ML-r²SCAN+rVV10 with HSE06 band edges gives P_Ag in Ag₂CuPSe₄ (space group I4̄, No. 82) (in the growth that favours it most) (remark: further charges may be stable) a formation energy for E_F in the middle of the band gap of 1.88 eV.

ML-r²SCAN+rVV10 predicts that HgIn₄Te₃ (space group R3̄m, No. 166) has a predicted VBM–CBM gap of 0.00 eV.

ML-r²SCAN+rVV10 predicts that amorphous Ta₀.₅₇La₀.₂₃Hf₀.₂O₂.₁₇ (remark: a learned potential made the glass) has a Young's modulus of 97 GPa.

ML-DFT-r2SCAN predicts that crystalline ZrMoC₂ deposited on ZrO₂, with 2 interfacial O atoms per nm² (remark: a learned potential made the glass) has an unrelaxed work of separation of 3.93 J m-2.